Estimated by a model fitted to DFT

Within ML-HSE06, a nearest-neighbor pair of Mn at a Hf site and Lu in place of one Hf atom in monoclinic HfO2 is found to have an association energy for Lu_Hf(-1) + Mn_Hf(+2) → Lu_Hf–Mn_Hf(+1) of 0.62 eV. Within ML-estimated HSE06, interstitial Cr next to interstitial Fe in 4H-SiC is found to have a complex binding energy for total charge -1 of 0.87 eV.